Surrogate-model predictions

At the estimated r²SCAN+rVV10 level, MgTe2O5(001) deposited on cubic CuI(110) shows a work of separation of 0.26 J/m². According to estimated r²SCAN+rVV10, Ac(111) deposited on Cu3Sn(100) has a work of separation of 2.21 J/m². According to estimated r²SCAN+rVV10, R-3c GaF3(01-12) on P212121 ZnO2H2(001) has a work of separation of 1.8 J/m². At the estimated r²SCAN+rVV10 level, Immm LiC(101) on C2/m Ga4GeO8(001) shows a work of separation of 0.87 J/m². At the estimated r²SCAN+rVV10 level, cubic TaN(100) deposited on LaOBr(001) (remark: this method failed a lab check: work of separation) shows a work of separation of 0.47 J/m². At the estimated r²SCAN+rVV10 level, Cmc21 K2Se3(010) on Fm-3m CdO(100) shows a work of separation of 0.62 J/m². According to estimated r²SCAN+rVV10, Fd-3m La2Zr2O7(110) on P21/c SrNb2O6(010) has a work of separation of 1.43 J/m². According to estimated r²SCAN+rVV10, P-6m2 NbN(10-12) on P4/nmm TaMoN(001) has a work of separation of 2.98 J/m².